Machine-learning estimates for possibly hypothetical materials (not first-principles results)

compound; space group; functional; heat of formation [eV/atom]
orthorhombic CsZr3ON3; Pmn21, #31; ML-DFT (r2SCAN); -1.94